Predictions of a model fitted to DFT (not calculations)

Formula & Symmetry & Case & Theory & Ionization potential [eV] \\
\hline
triclinic SrCeTiF$_7$ & P1 & (110) surface, from the bulk band edges & ML-r²SCAN+U & 3.88 \\
trigonal SrZn$_2$As$_2$ & P$\bar{3}$m1 & (10$\bar{1}$2) surface, from the bulk band edges & ML-r2SCAN meta-GGA & 3.87 \\
InBeNaCl4 & P21/m, no. 11 & (20-1)-oriented surface, from the bulk band edges & ML-HSE06 hybrid DFT & 6.66 \\
monoclinic TlCrF$_4$ & P2$_1$/c & (20$\bar{1}$) surface, from the bulk band edges & ML-HSE06 hybrid DFT & 7.20 \\